Approximate values from a learned model for possibly hypothetical materials:

1. Ti2MnFe3Ge2 in P-4m2, (100) surface plane: ML-DFT (r2SCAN) E_vac − EF 4.18 eV
2. Pt7PdSb2 in I4/mmm, (116) surface plane: ML-r2SCAN+rVV10 E_vac − EF 5.17 eV
3. RuSi3 in I4/mmm, (103) surface plane: ML-DFT (r2SCAN) E_vac − EF 4.68 eV
4. YZrSb2 in R-3m, (10-14) surface plane: ML-DFT (r2SCAN) E_vac − EF 3.82 eV
5. Al2NiRhO2 in P-6m2, (0001) surface: ML-DFT (r2SCAN) E_vac − EF 6.32 eV
6. Ca9V2Re15W3 in R-3m, (10-11) surface plane: ML-DFT-PBEsol E_vac − EF 2.81 eV
7. AgHgCdTe3 in C2/m, (20-1) surface plane: ML-r2SCAN+D4 E_vac − EF 5.35 eV
8. Cu2HfTe4 in R-3m, (10-14) surface plane: ML-r2SCAN+rVV10 E_vac − EF 5.20 eV
9. Y4C2SbS in P-6m2, (11-22) surface plane: ML-r2SCAN+rVV10 E_vac − EF 3.09 eV
10. ScNb2Tc2 in I4/mmm, (310) surface plane: ML-DFT (r2SCAN) E_vac − EF 3.64 eV
11. Sc10Te10S in P-4m2, (116) surface plane: ML-r2SCAN+rVV10 E_vac − EF 3.48 eV
12. Sc3InS in Pnma, (120) surface plane: ML-r2SCAN+rVV10 E_vac − EF 3.46 eV